Estimates for ideal, clean interfaces

Task: estimate the surrogate r2SCAN+rVV10 result for Ho(10-10) [P6<sub>3</sub>/mmc] deposited on V<sub>3</sub>Sn(100) [Pm-3n].
Answer: interfacial work of separation 3.15 J/m^2

Task: estimate the surrogate r2SCAN+rVV10 result for Im-3m Nb(110) on Fm-3m NdSb(100).
Answer: interfacial work of separation 2.17 J/m^2

Task: estimate the surrogate r2SCAN+rVV10 result for TaSi<sub>2</sub>(10-10) [P6<sub>4</sub>22] deposited on PrScO<sub>3</sub>(001) [Pnma] (remark: this method failed a lab check: work of separation).
Answer: interfacial work of separation 2 J/m^2

Q: What does surrogate r2SCAN+rVV10 give for P4/mbm Hf3Ge2(110) on P63/mmc PdTe(0001)?
A: The interfacial work of separation is 3.64 J/m^2.

Task: estimate the surrogate r2SCAN+rVV10 result for Zr(0001)/LiGaO<sub>2</sub>(100) (remark: this method failed a lab check: a work of adhesion's change between two substrates).
Answer: interfacial work of separation 2.76 J/m^2

Task: estimate the surrogate r2SCAN+rVV10 result for La(001)/polar orthorhombic hafnia-type ZrO<sub>2</sub>(210) (remark: this method failed a lab check: a work of adhesion's change between two substrates).
Answer: interfacial work of separation 1.66 J/m^2

Task: estimate the surrogate r2SCAN+rVV10 result for Cd(10-11) [P6<sub>3</sub>/mmc] deposited on NiTe<sub>2</sub>(0001) [P-3m1].
Answer: interfacial work of separation 0.89 J/m^2

Q: What does surrogate r2SCAN+rVV10 give for PaIr<sub>3</sub>(100) [Pm-3m] deposited on CoSi<sub>2</sub>(110) [Fm-3m]?
A: The interfacial work of separation is 4.7 J/m^2.

Task: estimate the surrogate r2SCAN+rVV10 result for PtSn(10-11) [P6<sub>3</sub>/mmc] deposited on C(0001) [P6<sub>3</sub>/mmc].
Answer: interfacial work of separation 0.53 J/m^2

Task: estimate the surrogate r2SCAN+rVV10 result for Co(10-10) [P6<sub>3</sub>/mmc] deposited on BiPO<sub>4</sub>(10-10) [P3<sub>1</sub>21] (remark: this method failed a lab check: work of separation).
Answer: interfacial work of separation 1.06 J/m^2

Task: estimate the surrogate r2SCAN+rVV10 result for LiPb(01-12) [R-3m] deposited on BaMgF<sub>4</sub>(010) [Cmc2<sub>1</sub>] (remark: this method failed a lab check: work of separation).
Answer: interfacial work of separation 0.46 J/m^2

Task: estimate the surrogate r2SCAN+rVV10 result for V<sub>8</sub>N(100) [P4<sub>2</sub>/mnm] deposited on VB<sub>2</sub>(10-12) [P6/mmm].
Answer: interfacial work of separation 5.36 J/m^2

Task: estimate the surrogate r2SCAN+rVV10 result for CdCl<sub>2</sub>(0001) [R-3m] deposited on AlAs(111)B [F-43m].
Answer: interfacial work of separation 0.43 J/m^2

Task: estimate the surrogate r2SCAN+rVV10 result for V(111) [Im-3m] deposited on Bi<sub>2</sub>Ru<sub>2</sub>O<sub>7</sub>(111) [Fd-3m].
Answer: interfacial work of separation 5.15 J/m^2

Q: What does surrogate r2SCAN+rVV10 give for HfSiS(001) [P4/nmm] deposited on Bi<sub>2</sub>Te<sub>2</sub>S(0001) [R-3m] (remark: this method failed a lab check: work of separation)?
A: The interfacial work of separation is 0.34 J/m^2.

Task: estimate the surrogate r2SCAN+rVV10 result for Sb(0001) on ReO3(110) (rhenium trioxide structure) (remark: this method has passed no lab check, and failed one on pairs that react).
Answer: interfacial work of separation 0.33 J/m^2